According to ML-r2SCAN with HSE06 band edges, the point defect Cl_O in YNbO4 (yttrium orthoniobate) (C2/c, #15) (in the growth limit that most favours this defect) (remark: further charges may be stable) has a formation energy with Fermi level in mid gap of 1.27 eV.
At the ML-r2SCAN+rVV10 level, melt-quenched amorphous Si0.78Zr0.22O0.48N1.01 (remark: a learned potential made the glass) shows a Young's modulus of 173 GPa.
According to ML-r2SCAN, CTcV2 (R-3m, #166) has a formation energy of -0.40 eV per atom.
At the ML-HSE06 level, La3Na4O24Ti8Y (P-1, #2) shows a predicted band gap of 4.00 eV.
According to ML-r2SCAN on a learned potential's paths, Zn vacancy (v_Zn) diffusion in ClO20Ta6VZn3 (P-42c, #112) (ion charge: 2, path: the easiest) has a migration barrier of 1.25 eV.
According to ML-r2SCAN on a learned potential's paths, O migration by the interstitial mechanism in Ru6C3O2 (C2/m) (path: the easiest) has a migration barrier of 1.47 eV.
According to ML-r2SCAN, Ga2MgSi (Cmcm, #63) has a plasma frequency of 6.15 eV.
According to ML-r2SCAN, the (011) surface of Ba4Ca3Fe2Cu13 (Pm) has an adsorption energy of F by r2SCAN of -2.82 eV.
According to ML-r2SCAN, a (01-12) slab of LaRu5 (R32, #155) has a work function of 3.66 eV.
According to ML-HSE06, the (01-12) surface of Y2O3 (R-3c) (from the bulk band edges) has an ionization energy of 5.92 eV.
At the ML-r2SCAN+rVV10 level, Ag2Cl6InK (R-3, #148) shows an electron effective mass of 0.51 electron masses.
According to ML-r2SCAN, the (100) surface of Cu3AgP8 (P1) (from the bulk band edges) has an ionization energy of 4.79 eV.